ML estimates for possibly hypothetical materials (not first-principles results):

With ML-r²SCAN with HSE06's shift, we obtain for a-Si0.44Te0.27Se0.19S0.1 (remark: a learned potential made the glass; this method failed a lab check) an estimated Tauc-plot optical bandgap of 1.66 eV.
Calculations on a-Sn0.5Al0.21Zn0.19B0.1O1.66 with ML-r²SCAN with HSE06's shift (remark: a learned potential made the glass; this method failed a lab check) yield an estimated Tauc-plot optical bandgap of 2.81 eV.
Calculations on a-In0.61As0.33Te0.06 with ML-r²SCAN with HSE06's shift (remark: a learned potential made the glass; this method failed a lab check) yield an estimated Tauc-plot optical bandgap of 0.43 eV.
With ML-r²SCAN with HSE06's shift, we obtain for amorphous Si53Y47 oxynitride with 45% N (remark: a learned potential made the glass; this method failed a lab check) an estimated Tauc-plot optical bandgap of 4.33 eV.
With ML-r²SCAN with HSE06's shift, we obtain for amorphous silicon boron oxynitride (B/(Si+B) = 0.37, N/(N+O) = 0.05) (remark: a learned potential made the glass; this method failed a lab check) an estimated Tauc-plot optical bandgap of 7.04 eV.
Calculations on a-Nb0.5La0.43Ti0.07O2.04 with ML-r²SCAN with HSE06's shift (remark: a learned potential made the glass; this method failed a lab check) yield an estimated Tauc-plot optical bandgap of 4.54 eV.
Calculations on a-Zr0.49Ta0.34Te0.17O2.17 with ML-r²SCAN with HSE06's shift (remark: a learned potential made the glass; this method failed a lab check) yield an estimated Tauc-plot optical bandgap of 4.40 eV.
Calculations on a-Si0.35K0.28Ti0.23Al0.14O1.51 with ML-r²SCAN with HSE06's shift (remark: a learned potential made the glass; this method failed a lab check) yield an estimated Tauc-plot optical bandgap of 4.76 eV.